* NiV2O6 (Pbcn), Ni and V on each other's sites, charge: 0: ML-r²SCAN energy cost of swapping two nearby atoms 1.42 eV
* V2AsSe (P21/m), (100) surface: ML-r²SCAN+rVV10 WF 4.79 eV